Values estimated by a neural network for possibly hypothetical materials.

With ML-r²SCAN+rVV10, we obtain for amorphous Al84Ti11Zr5 oxide (remark: a learned potential made the glass) a ρ of 3.42 g/cm^3.
Calculations on a-Ta0.61Al0.31Ti0.08O2.15 with ML-r²SCAN+rVV10 (remark: a learned potential made the glass) yield a ρ of 6.33 g/cm^3.
With ML-r²SCAN+rVV10, we obtain for a-Te0.5Se0.48Ge0.02 (remark: a learned potential made the glass) a ρ of 5.12 g/cm^3.
With ML-r²SCAN+rVV10, we obtain for amorphous Nb27Y14Te59 (remark: a learned potential made the glass) a ρ of 5.81 g/cm^3.
Calculations on amorphous Al66Zr20Cu8Si6 oxide with ML-r²SCAN+rVV10 (remark: a learned potential made the glass) yield a ρ of 3.83 g/cm^3.
Calculations on a-P0.4Si0.39Sr0.21O1.99 with ML-r²SCAN+rVV10 (remark: a learned potential made the glass) yield a ρ of 2.87 g/cm^3.
Calculations on a-Se0.39La0.28Sb0.17Ga0.16 with ML-r²SCAN+rVV10 (remark: a learned potential made the glass) yield a ρ of 5.81 g/cm^3.
With ML-r²SCAN+rVV10, we obtain for a-Se0.48As0.3Ag0.22 (remark: a learned potential made the glass) a ρ of 5.66 g/cm^3.
Calculations on a-Fe0.45Si0.23P0.17Zr0.15 with ML-r2SCAN (remark: a learned potential made the glass) yield a ρ of 6.20 g/cm^3.
With ML-r²SCAN+rVV10, we obtain for a-Ti0.73Sr0.16Zr0.11O1.84 (remark: a learned potential made the glass) a ρ of 4.21 g/cm^3.
With ML-r²SCAN+rVV10, we obtain for a-Ga0.71Zr0.29O1.65 (remark: a learned potential made the glass) a ρ of 5.26 g/cm^3.
With ML-r²SCAN+rVV10, we obtain for a-P0.37Se0.34Ge0.16S0.13 (remark: a learned potential made the glass) a ρ of 3.45 g/cm^3.
Calculations on a-Al0.83Nb0.12Hf0.05O1.64 with ML-r²SCAN+rVV10 (remark: a learned potential made the glass) yield a ρ of 3.92 g/cm^3.
With ML-r2SCAN, we obtain for amorphous Co0.61Ti0.39 alloy (remark: a learned potential made the glass) a ρ of 7.07 g/cm^3.
Calculations on a-B0.45W0.41Si0.14 with ML-r2SCAN (remark: a learned potential made the glass) yield a ρ of 12.26 g/cm^3.
With ML-r²SCAN+rVV10, we obtain for a-In0.59Nb0.21Ti0.2O1.81 (remark: a learned potential made the glass) a ρ of 5.87 g/cm^3.
Calculations on amorphous Al50Ge44W6 oxide with ML-r²SCAN+rVV10 (remark: a learned potential made the glass) yield a ρ of 3.97 g/cm^3.
With ML-r²SCAN+rVV10, we obtain for amorphous Si39Na34Zr27 oxide (remark: a learned potential made the glass) a ρ of 3.24 g/cm^3.
Calculations on a-Si0.39S0.31Ge0.3 with ML-r²SCAN+rVV10 (remark: a learned potential made the glass) yield a ρ of 3.20 g/cm^3.
With ML-r²SCAN+rVV10, we obtain for a-Se0.48Te0.41Ge0.11 (remark: a learned potential made the glass) a ρ of 4.94 g/cm^3.
With ML-r2SCAN, we obtain for amorphous Fe61B23Ni16 (remark: a learned potential made the glass) a ρ of 7.49 g/cm^3.
With ML-r²SCAN+rVV10, we obtain for amorphous Nb40N27Zr18Mg15 oxide (remark: a learned potential made the glass) a ρ of 4.44 g/cm^3.
With ML-r²SCAN+rVV10, we obtain for amorphous Sn63In18Si13Ni6 oxide (remark: a learned potential made the glass) a ρ of 6.07 g/cm^3.
With ML-r2SCAN, we obtain for amorphous Co0.77Al0.12Y0.11 alloy (remark: a learned potential made the glass) a ρ of 7.28 g/cm^3.
Calculations on amorphous Sb76K24 oxide with ML-r²SCAN+rVV10 (remark: a learned potential made the glass) yield a ρ of 4.93 g/cm^3.
Calculations on amorphous Ni0.56Ti0.27Nb0.11Zr0.06 alloy with ML-r2SCAN (remark: a learned potential made the glass) yield a ρ of 7.49 g/cm^3.
Calculations on amorphous Cu oxide with ML-r²SCAN+rVV10 (remark: a learned potential made the glass) yield a ρ of 5.69 g/cm^3.
Calculations on amorphous In61Ti18As15P6 oxide with ML-r²SCAN+rVV10 (remark: a learned potential made the glass) yield a ρ of 5.74 g/cm^3.
Calculations on amorphous lanthanum lutetium oxynitride (La0.81Lu0.19O1.206N0.196) with ML-r²SCAN+rVV10 (remark: a learned potential made the glass) yield a ρ of 6.64 g/cm^3.
Calculations on amorphous Zn59Si41 oxide with ML-r²SCAN+rVV10 (remark: a learned potential made the glass) yield a ρ of 3.94 g/cm^3.
With ML-r²SCAN+rVV10, we obtain for a-Te0.82Sb0.11Sn0.07 (remark: a learned potential made the glass) a ρ of 5.90 g/cm^3.
Calculations on amorphous Mo0.53Fe0.29Zr0.09W0.09 alloy with ML-r2SCAN (remark: a learned potential made the glass) yield a ρ of 9.92 g/cm^3.